# Output of a DFT surrogate for real and hypothetical materials (not first-principles results)

MgNb2O6 in P42/mnm | ML-HSE06, on the structure from r2SCAN+U | optical permittivity ε_opt: 4.84
Co₂Ti₃MoP₆O₂₄ in P4̄, No. 81 | ML-r2SCAN+U | hole mass: 18.5 m0
amorphous La₀.₆Lu₀.₄O₁.₅/Ge | ML-r2SCAN with hybrid band edges (remark: a learned potential made the glass; this method failed a lab check) | barrier height for electrons going from Ge to La₀.₆Lu₀.₄O₁.₅: 2.81 eV
a-SiO₂/(Sn,Nb)O_x/a-HfO₂ (Sn:Nb = 50:50 in the interlayer) | ML-r²SCAN (remark: a learned potential made the glass; this method failed a lab check; the HfO2 is largely crystalline) | V_th shift: -0.166 V
Bi₂In₂Rb₂O in C2/m, No. 12 | ML-HSE | estimated band gap: 0.62 eV
Sc₆Zr₅Hf₄N₅ in P6/mmm, No. 191 | ML-r²SCAN | estimated band gap: 0.00 eV
a-SiO₂/(Ga,Tl)O_x/a-HfO₂ (Ga:Tl = 50:50 in the interlayer) | ML-r²SCAN (remark: a learned potential made the glass; this method failed a lab check; the HfO2 is largely crystalline) | V_th shift: -0.747 V
crystalline W₃Zr/amorphous ZrO₂ interface, interfacial oxygen 4.5 nm⁻² | ML-r²SCAN (remark: a learned potential made the glass; this method failed a lab check) | eWF: 3.88 eV